BeGaAlTe₂Se₂ [P1] by ML-r²SCAN and r²SCAN+rVV10 => refractive index 2.69
Gd₂BiO₂ (001)/MgTe (112̄0) interface, fit 3 by ML-r²SCAN+rVV10 with HSE06 band edges (remark: this method failed a lab check; 4f levels left out) => hole barrier 1.98 eV
Hf₉Sn₃IrPd₃₆ [R3̄m] by ML-r2SCAN meta-GGA => colour CIELAB (L*) 80.1
HoCoO3 [Pnma] by ML-r²SCAN+U (remark: 4f moments left out) => magnetic moment 0.000 μB/atom